Neural-network predictions (not calculations).

With ML-r²SCAN+U, we obtain for Li3CoBr4N2O12 [Cm] an electron effective mass along [001] of 8.0 m_e.
Calculations on Bi2H28C20S7 [P-1] with ML-r²SCAN+rVV10 yield an electron effective mass along [001] of 1.57 m_e.